Machine-learning estimates, not calculations

crystal & functional & remark & work of separation [J/m²] \\
\hline
rock-salt InTe(100) with a hexagonal La10Si8O3(10-10) overlayer & ML-estimated r2SCAN+rVV10 & - & 1.3 \\
α-AlAsO4(10-12) with a cubic Mo3Ga(110) overlayer & ML-estimated r2SCAN+rVV10 & this method failed a lab check: work of separation & 3.41 \\
hexagonal Ta3AlC2(0001) with a B2 ErMg(110) overlayer & ML-estimated r2SCAN+rVV10 & - & 3.38 \\
C2/m TaAs2(20-1) on Fm-3m NaCl(100) & ML-estimated r2SCAN+rVV10 & this method failed a lab check: work of separation & 0.29 \\
rhombohedral ScCl3(0001) with a trigonal MgBr2(0001) overlayer & ML-estimated r2SCAN+rVV10 & - & 0.21 \\
hexagonal VB2(10-11) with a fcc Au(110) overlayer & ML-estimated r2SCAN+rVV10 & - & 2.61 \\
rhombohedral Sr3P2O8(01-12) with a cubic ZnS(110) overlayer & ML-estimated r2SCAN+rVV10 & - & 1.11 \\
hexagonal GaN(10-10) with a hexagonal Dy(10-10) overlayer & ML-estimated r2SCAN+rVV10 & this method failed a lab check: work of separation & 3.01 \\
hexagonal MoTe2(0001) with a CsCl-type LiTl(110) overlayer & ML-estimated r2SCAN+rVV10 & this method failed a lab check: work of separation & 0.53 \\
R-3m AgScO2(0001) on Cmc21 Si2N2O(100) & ML-estimated r2SCAN+rVV10 & - & 1.41 \\
R32 Ni3Se2(01-12) on Fd-3m Ca2Ta2O7(110) & ML-estimated r2SCAN+rVV10 & this method failed a lab check: work of separation & 0.47 \\
trigonal BaMg2P2(0001) with a monoclinic ZnWO4(110) overlayer & ML-estimated r2SCAN+rVV10 & - & 1.22 \\